Estimates, from a fitted model

Columns: ML-estimated band gap [eV]; ML-estimated fusion temperature [kelvin]
Fe₃Cl₇ = 3.3 810
SmMgAsO = 2.0 2000
Ti₈C₂₀O₁₉ = 2.3 1100
Rb8PtSe6 (space group Pmn21) = 1.6 1000
TiV₂O₇ = 2.3 1400
Cu0.51Se2.49Ga1.01 = 1.4 1100
Sr₄B₂P₄O = 1.9 1400
KZrAgSe₃ (space group Cmcm) = 1.2 1200
Rb2Mn3Se4 = 2.3 1300
Na₃InMoN₄ = 2.2 1200
S₀.₆₈Zr₀.₃₂O₂ = 5.0 920
InRhO3 = 1.7 1700
Ga₂CuAgSe₄ = 1.7 1200
LaTlSe₂ = 1.9 1500
Rb₂(N₃)I (space group P4/mbm) = 4.6 700
Cs0.96Na0.04Lu7Se11 = 1.7 1900
Rb₁.₅₄Cu₀.₆₅Ti₇.₃₅O₁₆ (space group I4/m) = 2.4 1700
Ba₂Y₀.₀₆Sc₀.₉₄GaTe₅ = 1.0 1400
Y₂VNiO₆ = 1.2 2000
Ca3.5La0.5Bi3 = 0.32 1600
Sr2CaMoS0.75O5.25 = 2.2 1700
HgIn₂O₄ = 2.4 1700
NbTlFe₂O₆ = 1.9 1500
Sr₃Nb₂CuO₉ = 2.5 2000
Mg₀.₉₈Hg₀.₀₂S₁.₃₃ = 2.8 1400
MgCr₂Se₄ = 1.4 1500
InCd4As5.47Br0.53 = 0.64 1100
CuGaSe₃ = 1.4 1000
CoTi₂N₄H₂ (space group Pnnm) = 1.7 1300
samarium oxyfluoride (space group P4/nmm) = 6.1 2400
YCu2.96Tl0.04Se3 = 0.9 1300
Cs₀.₀₅K₀.₉₅Ag₂PS₄ = 2.9 980